Estimates for ideal, clean interfaces

Calculations on P6̄2m TaN(101̄1) on I4/mmm ZrH₂(101) with estimated r2SCAN+rVV10 yield a work of separation W_sep of 2.89 J m-2.